In contrast, Al1.9Fe0.1O3 has an ML-estimated lowest direct gap of 4.46 electron volts.